# Predictions of a model fitted to DFT for real and hypothetical materials (not first-principles results)

Crystal  Theory  Remark  φBn [eV]
Au on GaN(10-10)  ML-r2SCAN with HSE06 band edges  this method failed a lab check  1.38
TaRu on CdTe(001)  ML-r2SCAN with HSE06 band edges  this method failed a lab check  0.44